A fitted model's guesses for possibly hypothetical materials (not first-principles results).

Crystal	Symmetry	Case	Theory	ΔEf [eV]
Sn3Rh6SrP	P-6m2	neutral missing tin atom, Sn-rich limit	ML-r2SCAN	3.32
InNi2Ca	Pmma	neutral missing nickel atom, Ni-rich limit	ML-r2SCAN	0.59
Zn15Ca2Na2	R-3m	neutral missing zinc atom, Zn-rich limit	ML-r2SCAN+rVV10	0.71
K2SiN2	Ibam	neutral N vacancy, N-rich	ML-r2SCAN	4.29
FeLaN3	P-1	neutral missing nitrogen atom, N-rich limit	ML-r2SCAN	0.47
Pt2Sc7S2	C2/m	neutral missing sulfur atom, S-rich limit	ML-r2SCAN+rVV10	4.84
IrUSeO7	R3m	neutral missing selenium atom, Se-rich limit	ML-r2SCAN+rVV10	3.26
MgIn14RuO24	C2	neutral Ru vacancy, Ru-rich	ML-r2SCAN	4.84
Al3Ca2Ge	P-6m2	neutral missing aluminum atom, Al-rich limit	ML-r2SCAN+rVV10	0.92
SnPtPa	P-6m2	neutral missing platinum atom, Pt-rich limit	ML-r2SCAN	2.59
PdCo2Ti	P4/mmm	neutral missing titanium atom, Ti-rich limit	ML-r2SCAN	3.20
Zn2YO4	I41/a	neutral missing oxygen atom, O-rich limit	ML-r2SCAN	0.91
thallium pyrovanadate	P-3m1	neutral missing oxygen atom, O-rich limit	ML-r2SCAN+rVV10	4.68
Sr3SiO5	P21	neutral O vacancy, O-rich	ML-r2SCAN	6.16
Ti2Mg3O7	Cmc21	neutral missing titanium atom, Ti-rich limit	ML-r2SCAN	14.62
CuLu2KSe4	Cmcm	neutral missing potassium atom, K-rich limit	ML-r2SCAN+rVV10	2.85